Compound, Symmetry, System, Theory, Remark, Result
Sr2GaVO6, I4/m, "(101) surface, from the bulk band edges", ML-r2SCAN, -, ionization potential (IP) 5.1 eV
Na5YW4O16, I41/a, -, "an ML model of a calculation of effective masses (r2SCAN on HSE06's structure, without spin-orbit coupling)", -, direction-averaged hole mass 13 m0
Au(111) on RuO2(110) (rutile structure), -, -, ML-r2SCAN+rVV10, this method failed a lab check, work of separation 1.2 J m⁻²
RuAl(110)/B-terminated Ta2B(001) interface, -, -, ML-r2SCAN+rVV10, this method failed a lab check, work of separation 4.8 J m⁻²
SnH2(001) slab, P212121, from the bulk band edges, ML-HSE06, -, ionization potential (IP) 5.2 eV
Ru2HfGa(331) slab, Fm-3m, -, ML-r2SCAN, -, E_vac − EF 4.2 eV
Sc2Pt–AlP(110) interface, -, -, ML-r2SCAN, -, interfacial energy per unit area (γ_int) 0.0 J m⁻²
enargite-type copper(I) tetrathiophosphate, -, -, ML-r2SCAN, -, optical dielectric constant 9
Rb2WO4, I4/mmm, -, ML-GW (G0W0@r2SCAN), -, estimated bandgap energy 3.7 eV
Sn2Te9As8P2, P31, temperature: 300, ML-r2SCAN+rVV10, -, r2SCAN-BTE orientationally averaged lattice thermal conductivity at 300 K in the isotopically pure limit 0.7 W/mK
Na4N2S6, C2/m, -, ML-HSE06, -, optical dielectric constant 3.5
GeIn2Te4, R-3m, -, ML-HSE06 + spin-orbit coupling, -, effective mass of electrons 0.22 m0